Machine-learning estimates, not calculations

Calculations on the AlB2 (10-11)/hexagonal BN (0001) interface with surrogate r²SCAN+rVV10 (remark: this method failed a lab check: work of separation) yield a work of separation (WoS) of 0.33 J/m2.